Formula & Functional & Remark & Hole barrier from the first layer into the second [eV] \\
\hline
KSb$_{0.75}$Nb$_{0.25}$O$_{3}$/CaZrO$_{3}$ heterojunction on PrScO$_{3}$(001) & an ML model of a dielectric-dependent hybrid + spin-orbit coupling & this method failed a lab check & 0.0 \\
β-Al$_{0.5}$In$_{0.25}$Ga$_{1.25}$O$_{3}$/β-AlGaO$_{3}$ heterojunction on β-Al$_{0.5}$In$_{0.5}$GaO$_{3}$(010) & an ML model of a dielectric-dependent hybrid + spin-orbit coupling & this method failed a lab check & 0.1 \\
SrHf0.25Ge0.75O3/K0.5Na0.5NbO3 on SrHf0.25Ge0.75O3(001) & an ML model of a dielectric-dependent hybrid + spin-orbit coupling & this method failed a lab check & 0.0 \\
SrSn$_{0.25}$Zr$_{0.75}$O$_{3}$/KNbO$_{3}$ heterojunction on BaTiO$_{3}$(001) & an ML model of a dielectric-dependent hybrid + spin-orbit coupling & this method failed a lab check & -0.5 \\